Task: estimate the ML-r2SCAN result for VNi3Ru4W [P2221, #17].
Answer: hyperbolic bandwidth 0.00 eV

Q: What does ML-r2SCAN give for CaTi14In10CuPb7 [Pnma]?
A: The hyperbolic bandwidth is 0.00 eV.

Q: What does ML-r2SCAN give for Sc4Co [I41/amd, #141]?
A: The hyperbolic bandwidth is 0.00 eV.

Task: estimate the ML-r2SCAN result for Ba2Pd3AuGa4 [P-4m2, #115].
Answer: hyperbolic bandwidth 0.00 eV

Task: estimate the ML-r2SCAN result for MgMn6Si6 [P6/mmm, #191].
Answer: hyperbolic bandwidth 0.00 eV

Q: What does ML-r2SCAN give for Ba2Ag3Al [Fmmm]?
A: The hyperbolic bandwidth is 0.00 eV.

Task: estimate the ML-r2SCAN result for Co2MnSn [P4/mmm, #123].
Answer: hyperbolic bandwidth 0.00 eV

Task: estimate the ML-r2SCAN result for Gd2YGa4 [Immm].
Answer: hyperbolic bandwidth 0.00 eV

Q: What does ML-r2SCAN+rVV10 give for La8P3OSe4 [R-3m]?
A: The hyperbolic bandwidth is 0.00 eV.

Q: What does ML-r2SCAN give for CaMnNiC2 [I-4m2, #119]?
A: The hyperbolic bandwidth is 0.00 eV.

Task: estimate the ML-r2SCAN result for Y4In3Ga [P4/mmm, #123].
Answer: hyperbolic bandwidth 0.00 eV

Task: estimate the ML-r2SCAN result for MgAg3PdRu2 [Cmmm, #65].
Answer: hyperbolic bandwidth 0.00 eV

Q: What does ML-r2SCAN give for CaLa5MgCu5SeO14 [Pmmn, #59]?
A: The hyperbolic bandwidth is 0.62 eV.

Task: estimate the ML-r2SCAN result for NbAgGa2 [P4/mmm, #123].
Answer: hyperbolic bandwidth 0.00 eV

Q: What does ML-r2SCAN give for IrPdLi2 [P4/mmm]?
A: The hyperbolic bandwidth is 0.04 eV.

Q: What does ML-r2SCAN give for Ag4Ga4P [P42/n]?
A: The hyperbolic bandwidth is 0.00 eV.